Estimates for ideal, clean interfaces

At the estimated r2SCAN+rVV10 level, the CuSe2(010)/NbRu(101) interface shows a W_sep of 3.19 J/m2.
According to estimated r2SCAN+rVV10, Pm-3m YbIn(110) on Pm-3m Cu3Au(111) has a W_sep of 2.61 J/m2.
At the estimated r2SCAN+rVV10 level, Cmcm Fe3Al2Si4(010) on P21/m HfS3(001) (remark: this method failed a lab check: work of separation) shows a W_sep of 1.73 J/m2.
According to estimated r2SCAN+rVV10, the NiGe(001)/CaSnF6(01-12) interface (remark: this method failed a lab check: work of separation) has a W_sep of 0.43 J/m2.